Crystal & Space group & Functional & Result \\
\hline
Sc5RhCu4 & P4/mmm & ML-r²SCAN & first (lowest) plasmon energy 12.8 eV \\
Ca(O2)F3 & P-1 & ML-HSE & electronic polarizability αe 7.0 Å³ per formula unit \\